Neural-network predictions:

Compound & Space group & Case & Functional & Remark & Valence band maximum below the vacuum level [eV] \\
\hline
TiO$_2$ & #62 & (101) slab & ML-r2SCAN+U & - & 8.1 \\
PbZrO$_3$ & #221 & (221) slab & ML-r2SCAN meta-GGA & - & 5.6 \\
ErO(NO3) & Aem2 & (211) surface & ML-r2SCAN meta-GGA & 4f levels left out & 7.6 \\
Te$_{13}$O$_7$ & #2 & (001) slab & ML-r2SCAN+U+rVV10 & - & 5.3 \\
GaAlTeS & #156 & (0001) slab & ML-r2SCAN+rVV10 & - & 5.4 \\
TbAgSe2 & P-421m & (001) surface & ML-r2SCAN+rVV10 & 4f levels left out & 5.5 \\
MgZnTeSe & P3221 & (01-12) surface & ML-r2SCAN meta-GGA & - & 5.8 \\
Th$_7$Zr$_3$O$_{20}$ & #2 & (001) slab & ML-r2SCAN meta-GGA & - & 6.1 \\
SrCoO$_2$ & #63 & (110) slab & ML-r2SCAN meta-GGA & - & 2.0 \\
Sr$_2$HgAs$_2$ & #36 & (130) slab & ML-r2SCAN meta-GGA & - & 3.4 \\
Bi$_2$MgS$_5$ & #61 & (100) slab & ML-r2SCAN meta-GGA & - & 5.4 \\
Ge3Ga2Sn2SiN8 & Pc & (011) surface & ML-r2SCAN meta-GGA & - & 5.0 \\
K$_2$LiFeCl$_6$ & #225 & (111) slab & ML-r2SCAN meta-GGA & - & 6.3 \\
KTbP2O7·2H2O & P21/c & (110) surface & ML-r2SCAN meta-GGA & 4f levels left out & 6.6 \\
Mn$_5$PtV$_{12}$O$_{36}$ & #12 & (100) slab & ML-r2SCAN meta-GGA & - & 5.6 \\
FeBr$_2$ & #12 & (40$\bar{3}$) slab & ML-r2SCAN+rVV10 & - & 5.5 \\